Task: estimate the ML-r2SCAN with HSE06 band edges result for V on Bi's site in SrBi2O6 (space group P-31m) (remark: further charges may be stable).
Answer: ε(+1/0) − E_v 1.22 eV

Q: What does ML-r2SCAN with HSE06 band edges give for As on Ge's site in Tb3YGeS7 (space group P63) (remark: further charges may be stable; 4f levels left out)?
A: The ε(+1/0) − E_v is 1.49 eV.

Task: estimate the ML-HSE result for a cesium-on-sulfur antisite defect (Cs_S) in Cs2Ge2S5 (space group C2/c) (remark: further charges may be stable).
Answer: ε(+1/0) − E_v 2.14 eV

Task: estimate the ML-DD-RSH-CAM result for a protactinium-on-sulfur antisite defect (Pa_S) in PaUSrTe3S6 (space group P-31c) (remark: further charges may be stable).
Answer: ε(+1/0) − E_v 1.35 eV

Q: What does ML-HSE give for a selenium-on-tin antisite defect (Se_Sn) in SnAg2BaSe3S (space group P1) (remark: further charges may be stable)?
A: The ε(+1/0) − E_v is 0.01 eV.

Q: What does ML-DD-RSH-CAM give for N vacancy in SrSnN2 (space group Pna21) (remark: further charges may be stable)?
A: The ε(+1/0) − E_v is 2.31 eV.

Task: estimate the ML-HSE result for a zirconium substitutional on lanthanum (Zr_La) in LaN3O9 (space group C2/m) (remark: further charges may be stable).
Answer: ε(+1/0) − E_v 3.75 eV

Task: estimate the ML-HSE result for Tm on Ni's site in Li2NiO2 (space group P-3m1) (remark: further charges may be stable; 4f levels left out).
Answer: ε(+1/0) − E_v 4.31 eV

Q: What does ML-r2SCAN with HSE06 band edges give for a nickel substitutional on molybdenum (Ni_Mo) in double perovskite MoCaSr2O6 (remark: further charges may be stable)?
A: The ε(+1/0) − E_v is 1.15 eV.

Task: estimate the ML-r2SCAN+rVV10 with HSE06 band edges result for N on O's site in Bi6TeO12 (space group R-3) (remark: further charges may be stable).
Answer: ε(+1/0) − E_v 0.68 eV

Q: What does ML-HSE give for a boron vacancy defect (Vac_B) in NaZn2BO3F2 (space group R32) (remark: further charges may be stable)?
A: The ε(+1/0) − E_v is 1.88 eV.

Q: What does ML-DD-RSH-CAM give for W on Hf's site in Hf2(CN2)N2 (space group P-3m1) (remark: further charges may be stable)?
A: The ε(+1/0) − E_v is 2.53 eV.

Q: What does ML-r2SCAN with HSE06 band edges give for Tb on Ca's site in Ca2Sn (space group Pnma) (remark: further charges may be stable; 4f levels left out)?
A: The ε(+1/0) − E_v is 0.41 eV.

Q: What does ML-r2SCAN with HSE06 band edges give for an oxygen substitutional on nitrogen (O_N) in Al2Ca3N4 (space group C2/c) (remark: further charges may be stable)?
A: The ε(+1/0) − E_v is 3.63 eV.

Task: estimate the ML-r2SCAN with HSE06 band edges result for a lanthanum substitutional on barium (La_Ba) in InBa2SbO6 (space group Fm-3m) (remark: further charges may be stable).
Answer: ε(+1/0) − E_v 2.59 eV

Q: What does ML-r2SCAN with HSE06 band edges give for a copper-on-lithium antisite defect (Cu_Li) in CuLiCO3 (space group P2_1/c) (remark: further charges may be stable)?
A: The ε(+1/0) − E_v is 0.69 eV.

Task: estimate the ML-r2SCAN+rVV10 with HSE06 band edges result for a tellurium-on-barium antisite defect (Te_Ba) in BaTe (space group F-43m) (remark: further charges may be stable).
Answer: ε(+1/0) − E_v 0.74 eV

Q: What does ML-r2SCAN with HSE06 band edges give for a selenium-on-gallium antisite defect (Se_Ga) in Ag2GaLu2BSe7 (space group P-42m) (remark: further charges may be stable)?
A: The ε(+1/0) − E_v is 0.44 eV.

Task: estimate the ML-r2SCAN with HSE06 band edges result for a native silver interstitial (Ag_i) in Ag2Ge2Te2S3 (space group P-3) (remark: further charges may be stable).
Answer: ε(+1/0) − E_v 1.25 eV

Task: estimate the ML-HSE result for a tellurium vacancy defect (Vac_Te) in Sn2BaTe3 (space group C2/c) (remark: further charges may be stable).
Answer: ε(+1/0) − E_v 0.65 eV

Q: What does ML-HSE give for a zinc-on-silver antisite defect (Zn_Ag) in HfZnAg2S4 (space group I-4) (remark: further charges may be stable)?
A: The ε(+1/0) − E_v is 2.53 eV.

Q: What does ML-r2SCAN with HSE06 band edges give for a lutetium substitutional on tantalum (Lu_Ta) in TaZnO3F (space group P-1) (remark: further charges may be stable)?
A: The ε(+1/0) − E_v is 1.10 eV.

Q: What does ML-r2SCAN with HSE06 band edges give for a silver substitutional on oxygen (Ag_O) in orthorhombic VInO4 (remark: further charges may be stable)?
A: The ε(+1/0) − E_v is 2.91 eV.

Task: estimate the ML-HSE result for a phosphorus substitutional on nitrogen (P_N) in C10H20N4O3 (space group P1) (remark: further charges may be stable).
Answer: ε(+1/0) − E_v 1.22 eV

Task: estimate the ML-r2SCAN with HSE06 band edges result for I on P's site in MgP2 (space group P43212) (remark: further charges may be stable).
Answer: ε(+1/0) − E_v 1.24 eV

Task: estimate the ML-HSE result for a tellurium substitutional on arsenic (Te_As) in Ge2SiAs3 (space group C2/m) (remark: further charges may be stable).
Answer: ε(+1/0) − E_v 1.05 eV

Q: What does ML-DD-RSH-CAM give for an oxygen substitutional on bismuth (O_Bi) in Bi4Ni4Zr3 (space group P-43m) (remark: further charges may be stable)?
A: The ε(+1/0) − E_v is 0.13 eV.

Task: estimate the ML-HSE result for Cr on Ti's site in TiO2 (space group P21/c) (remark: further charges may be stable).
Answer: ε(+1/0) − E_v 0.81 eV

Task: estimate the ML-r2SCAN with HSE06 band edges result for an interstitial hydrogen atom (H_i) in BiAgSCl2 (space group Cmcm) (remark: further charges may be stable).
Answer: ε(+1/0) − E_v 1.59 eV

Q: What does ML-r2SCAN+rVV10 with HSE06 band edges give for a barium substitutional on potassium (Ba_K) in antifluorite K2Te (remark: further charges may be stable)?
A: The ε(+1/0) − E_v is 2.85 eV.

Q: What does ML-HSE give for a zirconium substitutional on yttrium (Zr_Y) in BiY3O3 (space group C2/m) (remark: further charges may be stable)?
A: The ε(+1/0) − E_v is 0.19 eV.

Q: What does ML-DD-RSH-CAM give for a molybdenum substitutional on gallium (Mo_Ga) in YGa3N4 (space group P-43m) (remark: further charges may be stable)?
A: The ε(+1/0) − E_v is 2.70 eV.